## PtTe contact to 1L PtTe₂
ML-r2SCAN+rVV10 with HSE06 band edges results
remark: this method failed a lab check
n-type SBH: 0.8 eV

## Pa3NpO8 (R-3m)
ML-r2SCAN results
predicted E_gap: 0.0 eV

## tetragonal Sr₄MgCr₂O₆S₂ (P4̄m2), T = 300 K
ML-r2SCAN results
lattice thermal conductivity κ_pure of isotopically pure material: 5 W/m-K

## rhombohedral BaAl₂O(BO₃)₂ (R32), substitutional La impurity at the Ba site (LaBa), in the growth environment that most promotes this defect
ML-r2SCAN with HSE06 band edges results
remark: further charges may be stable
midgap formation energy: 0.1 eV